Output of a DFT surrogate for real and hypothetical materials (not first-principles results):

TiSi2 on H-terminated diamond(111) was studied in ML-r2SCAN with HSE06 band edges (remark: this method failed a lab check), where its electron barrier equals 4.78 eV.
Within ML-r2SCAN+D3, a-Ge₃₁Te₄₄Se₂₅ (remark: a learned potential made the glass) is found to have an estimated gap without tail states of 1.09 eV.